Mn2Pd4Cu3 (C2/m) | ML-r2SCAN | LSPR quality factor −ε′/ε″ (λ = 633 nm) 0.19
Si$_{12}$Zn$_{3}$Sn (No. 123) | ML-r2SCAN | LSPR quality factor −ε′/ε″ (λ = 633 nm) 0.07
Ni$_{3}$Sc$_{5}$Y$_{2}$ (No. 36) | ML-r2SCAN | LSPR quality factor −ε′/ε″ (λ = 633 nm) 0.04
Rh$_{3}$Pt$_{2}$Pd$_{3}$Ni$_{2}$Ga$_{5}$ (No. 216) | ML-r2SCAN | LSPR quality factor −ε′/ε″ (λ = 633 nm) 0.22
Ga$_{4}$Pd$_{8}$Tb (No. 139) | ML-r2SCAN | LSPR quality factor −ε′/ε″ (λ = 633 nm) 0.27
Ni$_{19}$Lu$_{5}$B$_{6}$ (No. 191) | ML-r2SCAN | LSPR quality factor −ε′/ε″ (λ = 633 nm) 0.28
Zn$_{3}$PtCa$_{4}$ (No. 25) | ML-r2SCAN | LSPR quality factor −ε′/ε″ (λ = 633 nm) 1.06
Au$_{11}$NiFeZn$_{11}$Ba$_{2}$ (No. 156) | ML-r2SCAN | LSPR quality factor −ε′/ε″ (λ = 633 nm) 0.72
Np$_{2}$Fe$_{7}$B$_{4}$Pt$_{3}$ (No. 12) | ML-r2SCAN | LSPR quality factor −ε′/ε″ (λ = 633 nm) 0.07
BaCaCu4 (Immm) | ML-r2SCAN | LSPR quality factor −ε′/ε″ (λ = 633 nm) 0.44
FeReSi (No. 40) | ML-r2SCAN | LSPR quality factor −ε′/ε″ (λ = 633 nm) 0.00
FrNa2 (P63/mmc) | ML-r2SCAN | LSPR quality factor −ε′/ε″ (λ = 633 nm) 3.44
Pt$_{2}$Pd$_{10}$Al$_{3}$ (No. 123) | ML-r2SCAN | LSPR quality factor −ε′/ε″ (λ = 633 nm) 0.35
Ga$_{4}$Ir$_{8}$Y (No. 139) | ML-r2SCAN | LSPR quality factor −ε′/ε″ (λ = 633 nm) 0.06
LaIr2Al9 (I41/amd) | ML-r2SCAN | LSPR quality factor −ε′/ε″ (λ = 633 nm) 0.08
La2Cu4InAl (P-3m1) | ML-r2SCAN | LSPR quality factor −ε′/ε″ (λ = 633 nm) 0.36
Al$_{16}$Nb$_{7}$Y$_{6}$ (No. 225) | ML-r2SCAN | LSPR quality factor −ε′/ε″ (λ = 633 nm) 0.06
Sn$_{4}$Ge$_{4}$Ir$_{15}$Ru$_{5}$ (No. 123) | ML-r2SCAN | LSPR quality factor −ε′/ε″ (λ = 633 nm) 0.06
AlAg$_{7}$Ba$_{2}$ (No. 115) | ML-r2SCAN | LSPR quality factor −ε′/ε″ (λ = 633 nm) 1.01
La2Ag3GeGa4 (P-4m2) | ML-r2SCAN | LSPR quality factor −ε′/ε″ (λ = 633 nm) 0.18
Au$_{2}$ZrPd (No. 160) | ML-r2SCAN | LSPR quality factor −ε′/ε″ (λ = 633 nm) 0.01
GaNb$_{6}$Sb$_{3}$Te$_{2}$S$_{5}$ (No. 166) | ML-r2SCAN | LSPR quality factor −ε′/ε″ (λ = 633 nm) 0.01
Au$_{2}$Zr$_{6}$Li (No. 189) | ML-r2SCAN | LSPR quality factor −ε′/ε″ (λ = 633 nm) 0.22
ZrTi5Nb6 (Immm) | ML-r2SCAN | LSPR quality factor −ε′/ε″ (λ = 633 nm) 0.34
Au$_{6}$Y$_{2}$Si$_{3}$ (No. 189) | ML-r2SCAN | LSPR quality factor −ε′/ε″ (λ = 633 nm) 0.39
GaTa$_{2}$Au$_{2}$ (No. 59) | ML-r2SCAN | LSPR quality factor −ε′/ε″ (λ = 633 nm) 0.02
SnTiAu$_{2}$Sr (No. 15) | ML-r2SCAN | LSPR quality factor −ε′/ε″ (λ = 633 nm) 0.04
CsCl-type MgTb | ML-r2SCAN | LSPR quality factor −ε′/ε″ (λ = 633 nm) 0.16
Al$_{5}$Cu (No. 194) | ML-r2SCAN | LSPR quality factor −ε′/ε″ (λ = 633 nm) 1.50
AgCuZn$_{15}$TiHf (No. 166) | ML-r2SCAN | LSPR quality factor −ε′/ε″ (λ = 633 nm) 0.03
Y4CuIr2 (R-3m) | ML-r2SCAN | LSPR quality factor −ε′/ε″ (λ = 633 nm) 0.13
BiPd$_{3}$Sr$_{2}$ (No. 166) | ML-r2SCAN | LSPR quality factor −ε′/ε″ (λ = 633 nm) 0.47